Values estimated by a neural network (not calculations)

- LaDy2TaO7 in Cmcm: ML-r2SCAN (remark: without LO-TO splitting) highest zone-center phonon 833 cm-1